K on S's site in K3AsS4 in P3m1 (in the growth that favours it most) was studied in ML-r2SCAN+rVV10 with HSE06 band edges (remark: further charges may be stable), where its formation energy with Fermi level in mid gap equals 1.9 eV. The hydrogen interstitial (Hᵢ) in Zr₃O₃N₂ in Cm, #8 (in the growth that favours it most) was studied in ML-r2SCAN with HSE06 band edges (remark: further charges may be stable), where its formation energy with Fermi level in mid gap equals 0.7 eV. A tantalum substitutional on titanium (TaTi) in barium titanium oxide (BaTi₅O₁₁) in P2₁/c, #14 (in the growth that favours it most) was studied in ML-r2SCAN with HSE06 band edges (remark: further charges may be stable), where its formation energy with Fermi level in mid gap equals -1.4 eV. A phosphorus substitutional on sulfur (PS) in strontium silver neptunium sulfide (Sr₂Ag₂NpS₅) in C2/m, #12 was studied in an ML model of the study of a defect (r2SCAN+rVV10, against HSE06's band edges, with one trapped carrier's self-interaction removed) (remark: further charges may be stable), where its defect's formation energy in mid-gap, under the growth that favours it equals 2.0 eV. Within ML-r2SCAN with HSE06 band edges, a potassium substitutional on barium (KBa) in barium hafnium oxide (Ba₂HfO₄) in I4/mmm, #139 (in the growth that favours it most) (remark: further charges may be stable) is found to have a formation energy with Fermi level in mid gap of -0.6 eV. Within ML-r2SCAN with HSE06 band edges, a germanium substitutional on phosphorus (GeP) in calcium phosphide (Ca₅P₈) in C2/m, #12 (in the growth that favours it most) (remark: further charges may be stable) is found to have a formation energy with Fermi level in mid gap of 0.2 eV. Antisite aluminum on the indium sublattice (AlIn) in ordered In₀.₇₅Al₀.₂₅N in P4̄3m, #215 (in the growth that favours it most) was studied in ML-r2SCAN with HSE06 band edges (remark: further charges may be stable), where its formation energy with Fermi level in mid gap equals 0.0 eV. Antisite tellurium on the selenium sublattice (TeSe) in In₂Ag₂TeSe₃ in C2, #5 (in the growth that favours it most) was studied in ML-r2SCAN+rVV10 with HSE06 band edges (remark: further charges may be stable), where its formation energy with Fermi level in mid gap equals 0.0 eV. Within ML-r2SCAN+rVV10 with HSE06 band edges, K on Zn's site in MgZn2Te3 in Cc (in the growth that favours it most) (remark: further charges may be stable) is found to have a formation energy with Fermi level in mid gap of 1.5 eV. Antisite gallium on the selenium sublattice (GaSe) in calcium gallium selenide (CaGa₂Se₄) in Fddd, #70 (in the growth that favours it most) was studied in ML-r2SCAN with HSE06 band edges (remark: further charges may be stable), where its formation energy with Fermi level in mid gap equals 2.7 eV. Within ML-r2SCAN with HSE06 band edges, antisite beryllium on the sulfur sublattice (BeS) in AlInBeSiS₆ in P3₁, #144 (in the growth that favours it most) (remark: further charges may be stable) is found to have a formation energy with Fermi level in mid gap of 2.8 eV. Within an ML model of the study of a defect (r2SCAN, against HSE06's band edges), the boron interstitial (Bᵢ) in stannite SnHgCu₂S₄ (remark: further charges may be stable) is found to have a defect's formation energy in mid-gap, under the growth that favours it of 2.5 eV. Within an ML model of the study of a defect (r2SCAN, against HSE06's band edges), a bismuth substitutional on sulfur (BiS) in Cu₂BaGeS₄ in P3₁21, #152 (remark: further charges may be stable) is found to have a defect's formation energy in mid-gap, under the growth that favours it of 2.0 eV. Mg on Zn's site in MgZnTe2 in P-4m2 (in the growth that favours it most) was studied in ML-r2SCAN+rVV10 with HSE06 band edges (remark: further charges may be stable), where its formation energy with Fermi level in mid gap equals 0.0 eV. An arsenic substitutional on oxygen (AsO) in InBO₃ in R3̄c, #167 (in the growth that favours it most) was studied in ML-r2SCAN with HSE06 band edges (remark: further charges may be stable), where its formation energy with Fermi level in mid gap equals 4.1 eV. Sb on P's site in BaSiP2 in P41212 was studied in an ML model of the study of a defect (r2SCAN, against HSE06's band edges) (remark: further charges may be stable), where its defect's formation energy in mid-gap, under the growth that favours it equals 0.7 eV.